Surrogate-model predictions for real and hypothetical materials

[ML-HSE06 + spin-orbit coupling] AlxGa1−xN (x = 0.75)/GaSb heterojunction grown on GaN(10−10) (remark: this method failed a lab check): valence band offset (Al0.75Ga0.25N relative to GaSb) = -2.2 eV
[ML-HSE06 + spin-orbit coupling] Al0.25Ga0.75As0.1875Sb0.8125/GaAs heterojunction grown on InP(001) (remark: this method failed a lab check): valence band offset (Al0.25Ga0.75As0.1875Sb0.8125 relative to GaAs) = 0.4 eV